Estimated by a model fitted to DFT

crystal & theory & remark & ideal work of separation [J m-2] \\
\hline
tantalum carbide (100) (Fm-3m) grown on tin disulfide (0001) (P-3m1) & ML-estimated r2SCAN+rVV10 & this method failed a lab check: work of separation & 0.99 \\
copper (111) (Fm-3m) grown on potassium iodide (100) (Fm-3m) & ML-estimated r2SCAN+rVV10 & this method failed a lab check: work of separation & 0.43 \\